MgSc3Fe4Pd24 (P4/mmm); ML-r2SCAN; plasma frequency 3.7 eV
Mg6PdIn3 (P21/m); ML-r2SCAN; plasma frequency 5.3 eV
Zn<sub>2</sub>Pt<sub>3</sub>Ga<sub>2</sub> (R-3m, no. 166); ML-r2SCAN; plasma frequency 5.9 eV
Sc<sub>2</sub>ZrIr<sub>4</sub>Ge<sub>3</sub> (P-4m2, no. 115); ML-r2SCAN; plasma frequency 3.0 eV
Ti12NiIn3 (Immm); ML-r2SCAN; plasma frequency 1.6 eV
BaCu<sub>4</sub>Pd<sub>4</sub>O<sub>3</sub> (P3m1, no. 156); ML-r2SCAN; plasma frequency 2.5 eV
RbRuPb (Cm, no. 8); ML-PBEsol, from the Fermi surface; directionally averaged Drude plasma energy 2.6 eV
Sc<sub>5</sub>W<sub>2</sub>C<sub>7</sub> (Cmmm, no. 65); ML-r2SCAN; plasma frequency 2.7 eV
MgMn<sub>3</sub>Ni<sub>12</sub> (P4/mmm, no. 123); ML-r2SCAN; plasma frequency 5.0 eV
NaZr<sub>3</sub>Ti<sub>3</sub>Zn<sub>16</sub>In<sub>3</sub> (C2/m, no. 12); ML-r2SCAN; plasma frequency 2.4 eV
V<sub>3</sub>ZnNi<sub>3</sub>RuC<sub>2</sub> (Cmcm, no. 63); ML-r2SCAN; plasma frequency 2.3 eV
Ba<sub>4</sub>BiSe<sub>3</sub> (Pm-3m, no. 221); ML-r²SCAN+rVV10; plasma frequency 1.9 eV
Zr<sub>5</sub>Pb<sub>4</sub> (P4<sub>1</sub>2<sub>1</sub>2, no. 92); ML-r²SCAN, from the Fermi surface; directionally averaged Drude plasma energy 1.8 eV
Ba<sub>2</sub>Pt<sub>7</sub>Zn<sub>12</sub> (P-6, no. 174); ML-r2SCAN; plasma frequency 3.8 eV
Sr<sub>2</sub>Mg (P4/mmm, no. 123); ML-r2SCAN; plasma frequency 3.7 eV
CaPd<sub>2</sub>Zn<sub>9</sub> (P6/mmm, no. 191); ML-r2SCAN; plasma frequency 5.5 eV
CoZnO (Cmcm, no. 63); ML-r2SCAN; plasma frequency 2.5 eV
LaCuSn<sub>4</sub>PtW<sub>3</sub> (P1, no. 1); ML-r2SCAN; plasma frequency 2.0 eV
VCr3Ir4 (I4/mmm); ML-r2SCAN; plasma frequency 4.2 eV
InTiS2 (P3m1); ML-r²SCAN+rVV10; plasma frequency 4.0 eV
YNi<sub>2</sub>Au (P2<sub>1</sub>2<sub>1</sub>2, no. 18); ML-r2SCAN; plasma frequency 2.7 eV
Sr<sub>2</sub>Pd<sub>4</sub>InAs<sub>3</sub> (P-4m2, no. 115); ML-r2SCAN; plasma frequency 4.2 eV
EuCuH<sub>3</sub> (Pm-3m, no. 221); ML-r2SCAN; plasma frequency 3.0 eV
Y<sub>3</sub>Pt<sub>2</sub>Fe<sub>4</sub> (C2/m, no. 12); ML-r2SCAN; plasma frequency 2.5 eV